We used a machine-learned model to estimate what the named method would give for every value below; these are not calculations or measurements. Some random noise has been added.

Estimated best-site segregation energy for the Au_i defect at the interface of GdSi on Si(110) (remark: an idealized interface) (ML-predicted r2SCAN): -4.05 eV.
Within ML-predicted r2SCAN, the dopant segregation energy for Ni3Sb on Si(111) with an extra Co atom between lattice sites at the interface (remark: an idealized interface) comes to -1.9 eV.
ML-predicted r2SCAN puts the bulk-to-interface transfer energy (dopant energy at the best interface site minus that in the semiconductor) for the H interstitial at an interface site in the MoAl5/Si(111) stack (remark: an idealized interface) at about -0.77 eV.
In ML-predicted r2SCAN, the segregation energy per atom (most stable interface position minus a position inside the semiconductor) associated with a single Mn interstitial where YB12 meets SiGe(110) (remark: an idealized interface) is -2.27 eV.
The segregation energy obtained with ML-predicted r2SCAN for VGe2 on SiGe(001) with a single Zn atom replacing Si at the interface (remark: an idealized interface) is about -1.2 eV.
Note on a single As atom replacing Si at the buried interface of TiGe2-covered SiGe(001) (remark: an idealized interface): dopant segregation energy (positive if the dopant prefers the semiconductor interior to every interface site) with ML-predicted r2SCAN is -0.9 eV.
[ML-predicted r2SCAN] The segregation energy (minimum dopant energy over interface sites minus its energy within the semiconductor) for a single Al interstitial sitting between the Rh2Si film and the Si(111) surface (remark: an idealized interface) is about -3.68 eV.
ML-predicted r2SCAN segregation energy (best interface site versus semiconductor bulk, negative values favour pile-up) for C at an interstitial site at the junction of ReSi (relaxed from COD 4124670) and SiGe(001) (remark: an idealized interface): -2.54 eV.
Evaluating the interfacial segregation energy (energy at the preferred interface site, taking the semiconductor interior as zero) for interstitial Li at the Si(001) face beneath a layer of Lu (remark: an idealized interface) with ML-predicted r2SCAN gives -0.7 eV.
Q: What is the ML-predicted r2SCAN segregation energy (dopant energy at the best interface site minus that inside the semiconductor) for the Mn interstitial at the buried interface of Cu-covered Si(111) (remark: an idealized interface)? A: -2.12 eV.
System: Be on the Ge sublattice at the interface between ZrZn (relaxed from COD 1540230) and Ge(110) (remark: an idealized interface); functional: ML-predicted r2SCAN; segregation energy per dopant atom: -1.28 eV.
Within the ML-predicted r2SCAN approximation, the segregation energy (dopant energy at the best interface site minus that inside the semiconductor) for the Hf interstitial at the interface of amorphous Zr0.6Tm0.4O1.54N0.17 on Si(001) (remark: an idealized interface; a learned potential made the glass) takes the value -8.13 eV.
ML-predicted r2SCAN puts the segregation energy (dopant energy at the best interface site minus that inside the semiconductor) for an extra vanadium atom between lattice sites at the buried interface of W5Si3-covered Si(111) (remark: an idealized interface) at -2.56 eV.
For the VGe2/SiGe(001) heterointerface hosting Se on the Si sublattice (remark: an idealized interface), the interface segregation energy at the ML-predicted r2SCAN level of theory is about -2.3 eV.
[ML-predicted r2SCAN] The bulk-to-interface segregation energy for N at a site normally held by Si sitting between the YSe (relaxed from COD 1538958) film and the SiGe(001) surface (remark: an idealized interface) is about -0.36 eV.
In the ML-predicted r2SCAN description of the Au interstitial sitting between the TiCu2Al (relaxed from COD 1541231) film and the Si(110) surface (remark: an idealized interface), the segregation energy per dopant atom is -3.21 eV.
